ML-r2SCAN+rVV10 with HSE06 band edges gives the Ba2PCl (10-14)/Ta3N5 (001) interface a valence offset (film less substrate) of 1.02 eV. ML-r²SCAN gives monoclinic Cs3Eu4KMo8O32 (C2) a shear modulus of 20.8 GPa. ML-r2SCAN+rVV10, without spin-orbit coupling, averaged at 300 K, over all directions gives monoclinic MnO6Pb2Si (C2/m) a mean hole mass of 1.74 mₑ. ML-r2SCAN with HSE06 band edges gives interstitial Al in monoclinic Al2MgP4Sn (Pc) (remark: further charges may be stable) a transition level above valence band (+1/0) of 2.15 eV. ML-r2SCAN+rVV10 predicts that a-Hf-Ba-Ta-O (cation ratio Hf:Ba:Ta = 41:32:27) (remark: a learned potential made the glass) has a formation energy of -3.45 eV/atom. ML-r2SCAN+rVV10 predicts that the Al3Sc (111)–quartz-structured SiO2 (0001) interface (remark: this method failed a lab check) has a work of separation of 0.24 J/m². ML-r²SCAN predicts that monoclinic MgO5Si2 (100) (C2/c) (from the bulk band edges) has an ionization potential of 7.36 eV. ML-r2SCAN+rVV10 gives Nb3Te (110) on top of K2Se3 (100), fit 2 (remark: this method failed a lab check) a work of separation of 3.05 J/m². ML-r2SCAN+U predicts that Co2ZrO4 (R-3) has a shear modulus of 36.8 GPa. ML-r2SCAN+rVV10 gives ferroelectric orthorhombic ZrO2 (110) on top of CaMg2As2 (10-11) (remark: this method failed a lab check) a work of separation of 1.21 J/m². ML-r2SCAN with hybrid band edges predicts that the a-Ti0.7Al0.3O1.85/InGaAs2 heterojunction (remark: a learned potential made the glass; this method failed a lab check) has an electron barrier of 1.68 eV. ML-r²SCAN gives the MoIr/a-HfO2 interface (remark: a learned potential made the glass) a unrelaxed work of separation of 2.80 J/m². ML-r²SCAN gives rhombohedral GaMg2O6W (R3) an electronic permittivity of 4.65. ML-r²SCAN gives the crystalline NbTiC2/a-SiO2 interface (remark: a learned potential made the glass; this method failed a lab check) an effective work function of 4.04 eV. ML-HSE06 predicts that Pt5O8 (P-1) has a formation energy of -0.43 eV per atom. ML-r²SCAN gives orthorhombic FeN7S2Sc2Ti7 (Amm2) a bulk modulus of 216 GPa. ML-r²SCAN predicts that rhombohedral Ba3C3Ge (3-2-12) (R-3) has an ionization potential of 2.24 eV. ML-r²SCAN gives tetragonal AcBr2LiO (P4/nmm) (remark: without LO-TO splitting) a highest zone-center phonon frequency of 534 cm⁻¹. ML-HSE06+SOC gives the interface of In0.25Al0.75N with Al0.125Ga0.875N, pseudomorphic on Al0.6875Ga0.3125N(0001) (remark: this method failed a lab check) an electron barrier from the first layer into the second of 0.15 eV. ML-r2SCAN+rVV10 predicts that Fe3C (010) on top of ZnTiO3 (10-14) (remark: this method failed a lab check) has a work of separation of 2.00 J/m². ML-r²SCAN gives tetragonal Cr2Ti (105) (I4_1/amd) a surface energy of 2.34 J/m². ML-r²SCAN gives monoclinic AlIr8Pt2 (131) (C2/m) a surface energy of 2.26 J/m². ML-r2SCAN+rVV10 gives hexagonal AlHTe (P6_3/mmc) a formation energy of -0.17 eV per atom. ML-r2SCAN with HSE06 band edges predicts that K on Bi's site in Bi10Mo3O24 (C2) (in the growth that favours it most) (remark: further charges may be stable) has a formation energy with Fermi level in mid gap of 1.03 eV. ML-r2SCAN+U and HSE06 predicts that monoclinic GeO16Po7 (C2/c) has a static dielectric constant of 44.2. ML-HSE06 predicts that TlInFe2As4 (I-4) has an estimated band gap of 0.38 eV. ML-r2SCAN+rVV10 on a learned potential's paths gives vacancy-mediated Te self-diffusion in monoclinic Fr5Te6 (C2/m) (path: the easiest) a migration barrier of 0.75 eV. ML-RPBE gives orthorhombic CeRu2Sn3 (210) (Pbcm) an adsorption energy of O by RPBE of -0.80 eV. an ML model of a dielectric-dependent hybrid+SOC predicts that KNbO3/K0.5Ag0.5NbO3 on NaTaO3(001) (remark: this method failed a lab check) has a hole barrier from the first layer into the second of -0.60 eV. ML-HSE06+D3 gives orthorhombic Ge2S6Si (Ibam) an estimated band gap of 2.83 eV. ML-DD-RSH-CAM predicts that a Se vacancy in orthorhombic Ag3PSe4 (Pmn2_1) (remark: further charges may be stable) has a transition level above valence band (+1/0) of 0.44 eV. ML-r2SCAN+rVV10 gives Pr (0001) on top of SrNbO3 (010) (remark: this method failed a lab check) a work of separation of 2.16 J/m².